Surrogate-model predictions (not calculations).

[ML-r2SCAN] Sr6Cu3Sn8Rh3Au20 (space group Cm, No. 8): daylight through a 10 nm film = 28.5 %